Machine-learning estimates for real and hypothetical materials (not simulated directly).

We ran ML-HSE06 hybrid DFT on the strontium nickel iridium oxide SrNiIrO5 in P-1, no. 2 and found that its predicted band gap Eg is 1.29 eV.